Machine-learning estimates for materials that may not exist (not simulated directly)

| formula | space group | case | functional | remark | result |
|---|---|---|---|---|---|
| Ag15AlMg4 | P4/mmm | - | ML-DFT (r2SCAN) | - | estimated band gap 0.00 eV |
| non-crystalline Al–Mg–Si–O (18.9 at.% Al, 16.4 at.% Mg, 6.7 at.% Si and 58.1 at.% O) | - | - | ML-r²SCAN+rVV10 | a learned potential made the glass | Young's modulus 122 GPa |
| Ca3La2Rh2 | C2/m | - | ML-DFT (r2SCAN) | - | plasma frequency 2.31 eV |
| Hf2Zr2TiO4Sb | C2/m | - | ML-DFT (r2SCAN) | - | formation energy -2.41 eV per atom |
| NiB2TiO6 | R3 | - | ML-r²SCAN+U | - | formation energy -2.55 eV per atom |
| As2NiZr(001) surface | P4/nmm | - | ML-DFT (r2SCAN) | - | surface energy 0.93 J/m² |
| amorphous Si65Ta35 oxynitride with 18% N | - | - | ML-DFT (r2SCAN) | a learned potential made the glass | estimated gap with tail states 2.71 eV |
| B3O7Ta | P21 | point defect V_B×, B-rich | ML-DFT (r2SCAN) | - | formation energy 9.26 eV |
| Fe3NbTaZr | P4 | - | ML-DFT (r2SCAN) | - | plasma frequency 3.35 eV |
| film of TiGe2 on 4H-SiC(0001) | - | - | ML-DFT (r2SCAN) | - | interface energy 1.65 J/m² |
| In4Pd15Pt | I4mm | - | ML-DFT (r2SCAN) | - | formation energy -0.37 eV per atom |
| Hg2Nb3O10Tl | P3m1 | - | ML-DFT (r2SCAN) | - | electronic permittivity by r2SCAN 6.09 |
| MgCu2-type YNi2(111)/monoclinic BiVO4(010) interface | - | - | ML-r²SCAN+rVV10 with HSE06 band edges | this method failed a lab check | electron barrier 0.29 eV |
| non-crystalline GeSeS (atomic ratio Ge:Se:S = 53:19:28) | - | - | ML-hybrid DFT (HSE06) | a learned potential made the glass | estimated gap without tail states 1.84 eV |
| CaNb4O11 | P6322 | - | ML-DFT (r2SCAN) | without LO-TO splitting | highest zone-center phonon 891 cm⁻¹ |
| Ca2SeO | R-3m | (21-34) surface, from the bulk band edges | ML-DFT (r2SCAN) | - | ionization energy 4.48 eV |
| O12SSc6 | R-3 | point defect Fe_Sc, in the growth limit that most favours this defect | ML-r²SCAN with HSE06 band edges | further charges may be stable | formation energy with Fermi level in mid gap 0.46 eV |
| tetragonal InGaSb2(100) [zincblende (110)] on a trigonal CaSb2O6(10-12) substrate | - | - | ML-r²SCAN+rVV10 with HSE06 band edges | - | valence offset (film less substrate) 3.97 eV |
| non-crystalline B–Ti–O (22.6 at.% B, 14.5 at.% Ti and 62.9 at.% O) | - | - | ML-r²SCAN with HSE06's shift | a learned potential made the glass; this method failed a lab check | estimated Tauc gap 4.38 eV |
| O6PtSi2(001) surface | C2 | from the bulk band edges | ML-DFT (r2SCAN) | - | ionization energy 8.19 eV |
| non-crystalline SiTeSe (atomic ratio Si:Te:Se = 16:51:33) | - | - | ML-r²SCAN+rVV10 | a learned potential made the glass | Young's modulus 15.3 GPa |
| NiGe(BO3)2 | R-3 | (10-14) surface | ML-DFT (r2SCAN) | - | ionization energy 7.25 eV |
| Sr3MoP4 | Pmn21 | interstitial P | ML-DD-RSH-CAM | further charges may be stable | transition level above valence band (0/-1) 1.14 eV |
| Co3NbO8Rb2 | Pbam | - | ML-r²SCAN+rVV10 | - | bulk modulus 118 GPa |
| amorphous Si78B22 oxynitride with 6% N | - | - | ML-DFT (r2SCAN) | a learned potential made the glass | static dielectric constant 3.84 |
| Tb0.9Ca0.1O1.24N0.14/Si gate stack | - | - | ML-r²SCAN with hybrid band edges | a learned potential made the glass; this method failed a lab check; 4f levels left out | electron barrier 1.33 eV |
| N3O2SbTi2 | Cmcm | temperature: 300 | ML-DFT (r2SCAN) | - | mean lattice thermal conductivity with one isotope of each element at 300 K by the Boltzmann equation in r2SCAN 11.0 W/(m K) |
| AlCs3H6 | Fm-3m | - | ML-DFT (r2SCAN) | - | hole mass 1.17 m_e |
| CrPd9Au2 | Immm | (105) surface | ML-DFT (r2SCAN) | - | work function 5.07 eV |
| Ga13O37Sc9Si2 | C2/m | - | ML-DFT (r2SCAN) | - | electronic permittivity by r2SCAN 3.80 |
| two-layer Ni3IrSe8 slab | - | - | ML-r²SCAN+rVV10 | this method failed a lab check | work of separation 0.510 J/m² |
| non-crystalline Ti–Ga–O (29.9 at.% Ti, 4.1 at.% Ga and 66 at.% O) | - | - | ML-DFT (r2SCAN) | a learned potential made the glass | static dielectric constant 28.6 |